Surrogate-model predictions

When V<sub>Y</sub>–Cl<sub>i</sub> in bixbyite Y<sub>2</sub>O<sub>3</sub> is calculated with ML-HSE, the binding energy E<sub>b</sub> for (V<sub>Y</sub>-Cl<sub>i</sub>)<sup>1-</sup> formed from V<sub>Y</sub><sup>2-</sup> + Cl<sub>i</sub><sup>1+</sup> (isolated defects minus complex) is 3.16 eV.
When Sb<sub>Si</sub>–Se<sub>Si</sub> in Si is calculated with estimated HSE (remark: shallow levels aren't counted), the donor level (1+/0) above E<sub>v</sub> is 1.02 eV.
When Ba<sub>Al</sub>–Al<sub>i</sub> in α-Al<sub>2</sub>O<sub>3</sub> is calculated with ML-estimated HSE, the binding energy E<sub>b</sub> for neutral pair from neutral constituents (isolated defects minus complex) is 7.52 eV.
When Be<sub>B</sub>–Hf<sub>B</sub> in h-BN is calculated with ML-HSE, the binding energy E<sub>b</sub> for (Be<sub>B</sub>-Hf<sub>B</sub>)<sup>0</sup> formed from Be<sub>B</sub><sup>1-</sup> + Hf<sub>B</sub><sup>1+</sup> (isolated defects minus complex) is 1.21 eV.
We ran ML-predicted r²SCAN on H<sub>i</sub> migration in bixbyite In<sub>2</sub>O<sub>3</sub> [Ia-3] (charge state +1) and found that its migration barrier is 0.98 eV.
We ran ML-predicted HSE on Hf<sub>i</sub> migration in β-Si<sub>3</sub>N<sub>4</sub> [P6<sub>3</sub>/m] (charge state 0) and found that its migration barrier is 0.73 eV.
We ran ML-HSE on In<sub>Ti</sub>–Fe<sub>i</sub> in anatase TiO<sub>2</sub> [I4<sub>1</sub>/amd] and found that its binding energy E<sub>b</sub> for (In<sub>Ti</sub>-Fe<sub>i</sub>)<sup>2+</sup> formed from In<sub>Ti</sub><sup>1-</sup> + Fe<sub>i</sub><sup>3+</sup> (isolated defects minus complex) is 0.43 eV.
When O-vacancy-assisted migration of O-site N in ZnO (charge state -1) is calculated with surrogate r²SCAN, the migration barrier is 2.69 eV.
We ran surrogate r²SCAN on Ta<sub>i</sub> migration in GaSb (charge state +1) and found that its migration barrier is 1.23 eV.
When C on O's site next to interstitial Li in alpha-quartz SiO2 [P3221] is calculated with estimated HSE, the binding energy E<sub>b</sub> for neutral pair from neutral constituents (isolated defects minus complex) is 4.11 eV.
When S migration by the interstitial mechanism in CdTe [F-43m] (zinc-blende, charge +2) is calculated with surrogate HSE, the migration barrier is 0.76 eV.
When C on O's site next to N on O's site in hexagonal La2O3 [P-3m1] is calculated with surrogate HSE (remark: shallow levels aren't counted), the transition level (3+/1+) below E<sub>c</sub> is 2.16 eV.
When Be on Ge's site next to a vacancy of Si in zinc-blende SiGe [F-43m] (an ordered alloy) is calculated with estimated HSE, the binding energy E<sub>b</sub> for Fermi level at the conduction band minimum (isolated defects minus complex) is -0.53 eV.
When C<sub>S</sub>–Li<sub>i</sub> in molybdenite (MoS<sub>2</sub>) [P6<sub>3</sub>/mmc] is calculated with surrogate HSE (remark: shallow levels aren't counted), the acceptor level (0/1−) below E<sub>c</sub> is 0.91 eV.
When Mg on Ga's site next to a vacancy of Ga in zinc-blende GaP [F-43m] is calculated with ML-estimated HSE (remark: shallow levels aren't counted), the acceptor level (0/1−) above E<sub>v</sub> is 0.76 eV.
When Li on Si's site next to interstitial Ni in 4H-SiC [P63mc] is calculated with ML-HSE (remark: shallow levels aren't counted), the triple acceptor level (2−/3−) above E<sub>v</sub> is 2.78 eV.
We ran ML-estimated HSE on Cd<sub>Ca</sub>–F<sub>i</sub> in CaF<sub>2</sub> [Fm-3m] and found that its binding energy E<sub>b</sub> for (Cd<sub>Ca</sub>-F<sub>i</sub>)<sup>3-</sup> formed from Cd<sub>Ca</sub><sup>2-</sup> + F<sub>i</sub><sup>1-</sup> (isolated defects minus complex) is -0.55 eV.
When Sc<sub>Hf</sub>–Li<sub>i</sub> in o-HfO<sub>2</sub> [Pca2<sub>1</sub>] is calculated with ML-estimated HSE, the binding energy E<sub>b</sub> for (Sc<sub>Hf</sub>-Li<sub>i</sub>)<sup>0</sup> formed from Sc<sub>Hf</sub><sup>1-</sup> + Li<sub>i</sub><sup>1+</sup> (isolated defects minus complex) is 0.46 eV.
When B on Sn's site next to Zr on Sn's site in rutile SnO2 [P42/mnm] is calculated with ML-estimated HSE, the binding energy E<sub>b</sub> for neutral pair from neutral constituents (isolated defects minus complex) is 0.42 eV.
We ran ML-HSE on Ga<sub>Ce</sub>–V<sub>O</sub> in fluorite CeO<sub>2</sub> (remark: shallow levels aren't counted) and found that its transition level (1+/1−) below E<sub>c</sub> is 0.64 eV.
When Hf<sub>In</sub>–C<sub>i</sub> in InP is calculated with estimated HSE (remark: shallow levels aren't counted), the donor level (1+/0) above E<sub>v</sub> is 0.84 eV.
When vanadium migration by the interstitial mechanism in BeO [P63mc] (wurtzite, charge +2) is calculated with estimated r²SCAN, the migration barrier is 1.95 eV.
We ran ML-predicted HSE on In<sub>Zr</sub>–Cl<sub>i</sub> in baddeleyite (ZrO<sub>2</sub>) and found that its binding energy E<sub>b</sub> for (In<sub>Zr</sub>-Cl<sub>i</sub>)<sup>1+</sup> formed from In<sub>Zr</sub><sup>0</sup> + Cl<sub>i</sub><sup>1+</sup> (isolated defects minus complex) is 0.99 eV.
We ran ML-HSE on Ag on Si's site next to As on Hf's site in HfSiO4 [I41/amd] (remark: shallow levels aren't counted) and found that its transition level (2−/4−) above E<sub>v</sub> is 4.76 eV.
When F<sub>O</sub>–Ti<sub>Si</sub> in Si<sub>2</sub>N<sub>2</sub>O [Cmc2<sub>1</sub>] is calculated with ML-HSE (remark: shallow levels aren't counted), the acceptor level (0/1−) above E<sub>v</sub> is 4.07 eV.
We ran surrogate HSE on B-site Zr neighboring a vanadium interstitial defect in zinc-blende BAs and found that its binding energy E<sub>b</sub> for Fermi level in the middle of the gap (isolated defects minus complex) is 0.01 eV.
When interstitial Co next to interstitial H in MgO [Fm-3m] is calculated with estimated HSE, the binding energy E<sub>b</sub> for (Co<sub>i</sub>-H<sub>i</sub>)<sup>0</sup> formed from Co<sub>i</sub><sup>1+</sup> + H<sub>i</sub><sup>1-</sup> (isolated defects minus complex) is 1.17 eV.
When Co-vacancy-assisted migration of Co-site Sc in fluorite-type CoSi<sub>2</sub> [Fm-3m] is calculated with surrogate r²SCAN, the migration barrier is 2.77 eV.
When P<sub>O</sub>–Si<sub>Zr</sub> in HfZrO<sub>4</sub> [Pc] (an ordered alloy) is calculated with estimated HSE (remark: shallow levels aren't counted), the transition level (5+/3+) above E<sub>v</sub> is 2.23 eV.
We ran ML-predicted HSE on Y<sub>In</sub>–Li<sub>i</sub> in CuAu-I ordered InGaAs<sub>2</sub> [P-4m2] (an ordered alloy) and found that its binding energy E<sub>b</sub> for (Y<sub>In</sub>-Li<sub>i</sub>)<sup>1+</sup> formed from Y<sub>In</sub><sup>0</sup> + Li<sub>i</sub><sup>1+</sup> (isolated defects minus complex) is 0.03 eV.
We ran surrogate HSE on interstitial vanadium diffusion in cuprite Cu<sub>2</sub>O [Pn-3m] (charge state +2) and found that its migration barrier is 0.61 eV.
When Be<sub>Al</sub>–P<sub>Al</sub> in AlN is calculated with estimated HSE (remark: shallow levels aren't counted), the transition level (1−/3−) above E<sub>v</sub> is 5.39 eV.